crystal; theory; remark; electron barrier [eV]
V3Si(111)/MgS(100); ML-r²SCAN+rVV10 with HSE06 band edges; this method failed a lab check; 0.76